| Formula | Symmetry | Method | Maximum phonon gap width Δω<sub>max</sub> [cm⁻¹] |
|---|---|---|---|
| LiScU<sub>2</sub>O<sub>4</sub>Cl<sub>8</sub> | C2/m | ML-r2SCAN+rVV10 | 189 |
| Li<sub>4</sub>Re<sub>2</sub>O<sub>9</sub> | P-3c1 | ML-r2SCAN | 48 |
| PdZrF<sub>6</sub> | P2<sub>1</sub>/c | ML-r2SCAN | 69 |
| CaCuF<sub>3</sub> | R3m | ML-r2SCAN | 11 |